Surrogate-model predictions

zinc-blende ZnS, Zr on Zn's site next to a vacancy of S by estimated HSE06 (remark: shallow levels aren't counted) → +2/+1 level relative to the VBM 1.78 eV
m-ZrO2, C atom occupying an O site next to C in place of one Zr atom by ML-HSE06 (remark: shallow levels aren't counted) → +4/+2 thermodynamic level (from VBM) 2.72 eV
ZB GaAs, In on the Ga site beside As substituting for Ga by ML-predicted HSE06 (remark: shallow levels aren't counted) → thermodynamic +2/+1 level above the valence band 0.46 eV
silicon, complex of zinc at a silicon site and interstitial sodium by ML-HSE06 (remark: shallow levels aren't counted) → position of the 0/-1 level above the VBM 0.26 eV
wurtzite ZnO (P63mc), nearest-neighbor pair of a vacant O site and Sc replacing a Zn atom by ML-estimated HSE06 (remark: shallow levels aren't counted) → transition level above valence band (+3/+1) 1.19 eV
beta-Si3N4 (P63/m), Na on Si's site next to interstitial Fe by ML-estimated HSE06 (remark: shallow levels aren't counted) → transition level for -1/-2 relative to the VBM 2.44 eV
wurtzite BeO (P63mc), O vacancy directly beside Te at a site normally held by O by ML-HSE06 (remark: shallow levels aren't counted) → thermodynamic +1/0 level above the valence band 4.3 eV
molybdenite (MoS2) (P63/mmc), substitutional Sr on the Mo site as a nearest neighbour of substitutional Y on the Mo site by ML-HSE06 (remark: shallow levels aren't counted) → ε(-1/-2) − E_V 0.81 eV
4H-SiC, Al_Si-N_i complex by ML-predicted HSE06 (remark: shallow levels aren't counted) → 0/-1 ionization level above the VBM 1.71 eV
β-Ga2O3, Sc_Ga-V_Ga complex by ML-HSE06 (remark: shallow levels aren't counted) → -2/-3 charge-state transition energy above the VBM 2.09 eV
polar orthorhombic HfO2, La on Hf's site next to Se on O's site by ML-predicted HSE06 (remark: shallow levels aren't counted) → +1/-1 thermodynamic level (from VBM) 2.04 eV
rutile SnO2, nearest-neighbor pair of Ti replacing a Sn atom and Si at a Sn site by estimated HSE06 (remark: shallow levels aren't counted) → ε(+2/+1) above the valence band maximum 0.2 eV
zinc-blende InP, first-neighbour pair formed by Cd at a site normally held by In and a single Fe interstitial by ML-HSE06 (remark: shallow levels aren't counted) → E(+1/0) − E_VBM 0.58 eV
rutile GeO2, In on Ge's site next to N on O's site by ML-predicted HSE06 (remark: shallow levels aren't counted) → transition level for -1/-2 relative to the VBM 2.88 eV
CaF2 (Fm-3m), P_F substitutional defect paired with the Na-on-Ca substitution at nearest-neighbour distance by estimated HSE06 (remark: shallow levels aren't counted) → position of the +3/+1 level above the VBM 3.52 eV
BN (F-43m), Fe-on-B substitution as a nearest neighbour of one Hf atom in place of a host B atom by ML-estimated HSE06 (remark: shallow levels aren't counted) → +1/0 thermodynamic level (from VBM) 2.95 eV
HfZrO4 (Pc), interstitial F next to interstitial Mn, an ordered alloy by estimated HSE06 (remark: shallow levels aren't counted) → thermodynamic +2/+1 level above the valence band 2.31 eV
rutile TiO2, C_Ti-Cu_i complex by estimated HSE06 (remark: shallow levels aren't counted) → thermodynamic charge transition level (+4/+3) from the valence band 0.27 eV
wurtzite AlN (P63mc), 1NN complex of substitutional Na on the Al site with substitutional Ga on the Al site by ML-predicted HSE06 (remark: shallow levels aren't counted) → E(0/-1) − E_VBM 1.2 eV
zinc-blende SiGe (F-43m), Pt on Ge's site next to Zn on Ge's site, an ordered alloy by surrogate HSE06 (remark: shallow levels aren't counted) → -1/-2 ionization level above the VBM 0.57 eV
zinc-blende AlAs, complex of Be in place of one Al atom and substitutional Ta on the Al sublattice by ML-estimated HSE06 (remark: shallow levels aren't counted) → transition level above valence band (0/-1) 1.7 eV
hafnon, HfSiO4, Al on Si's site next to Nb on Si's site by ML-predicted HSE06 (remark: shallow levels aren't counted) → energy of the 0/-1 transition above the valence band top 4.98 eV
α-quartz SiO2, substitutional F on the O sublattice paired with S replacing an O atom by ML-estimated HSE06 (remark: shallow levels aren't counted) → energy of the +2/+1 transition above the valence band top 0.49 eV
rock-salt MgO, substitutional Mg on the O sublattice next to Mn substituting for Mg by ML-estimated HSE06 (remark: shallow levels aren't counted) → thermodynamic +5/+4 level above the valence band 0.72 eV